Machine-learning estimates, not calculations

Within ML-estimated r2SCAN+rVV10, P43212 Y2Ge2O7(001) on Fm-3m PbTe(100) is found to have a work of separation (WoS) of 0.7 J/m2. Rh(111) on a WO$_2$(100) (tugarinovite type) substrate was studied in ML-estimated r2SCAN+rVV10 (remark: this method has passed no lab check, and failed one on pairs that react), where its interfacial cleavage energy equals 2.2 J/m2. Li(110) on a NaTaO$_3$(010) (orthorhombic perovskite type) substrate was studied in ML-estimated r2SCAN+rVV10 (remark: this method failed a lab check: a work of adhesion's change between two substrates), where its interfacial cleavage energy equals 1 J/m2. Within ML-estimated r2SCAN+rVV10, P6/mmm YB2(11-20) on R-3m KYS2(10-14) (remark: this method failed a lab check: work of separation) is found to have a work of separation (WoS) of 1.2 J/m2.